Crystal & Space group & Method & Energy offset of the second conduction band from the first [eV] \\
\hline
BiO$_{3}$Pt & No. 11 & ML-r²SCAN & 0.17 \\